Compound & Symmetry & System & Functional & Remark & Result \\
\hline
tetragonal TlIn7As8S32 & I-4 & - & ML-DD-r2SCANH with spin-orbit coupling & - & estimated bandgap 2.8 eV \\
junction between Na0.5K0.5TaO3 and SrGe0.75Ti0.25O3, coherently strained to (001)-oriented SrSn0.5Ti0.5O3 & - & - & an ML model of a dielectric-dependent hybrid+SOC & this method failed a lab check & conduction band lineup (SrTi0.25Ge0.75O3 measured from K0.5Na0.5TaO3) 0.3 eV \\
glassy GaYLiOx (Ga:Y:Li = 60:32:8) & - & - & ML-r2SCAN with HSE06's shift & a learned potential made the glass; this method failed a lab check & estimated Tauc gap energy ET 4.1 eV \\
stack with a mixed oxide of tin (75%) and strontium (25%) between amorphous SiO2 and amorphous HfO2 & - & - & ML-r2SCAN meta-GGA & a learned potential made the glass; this method failed a lab check; the HfO2 is largely crystalline & threshold voltage shift -0.35 V \\
zirconium nitride (100)/1L-GaSe junction & - & - & ML-r2SCAN+rVV10 with HSE06 band edges & this method failed a lab check & n-SBH 0.5 eV \\
tetragonal silicon disulfide & I-42d & Nb-for-Si substitution (Nb_Si) & ML-r2SCAN with HSE06 band edges & further charges may be stable & (-1/0) level relative to the valence band maximum 3.0 eV \\
orthorhombic lithium metasilicate & Cmc2_1 & - & ML-r2SCAN meta-GGA & - & low-frequency dielectric constant 5.9 \\
tetragonal magnesium fluoride (101)/cubic strontium selenide (100) heterostructure & - & - & ML-r2SCAN+rVV10 with HSE06 band edges & - & valence band lineup (MgF2 measured from SrSe) -5.1 eV \\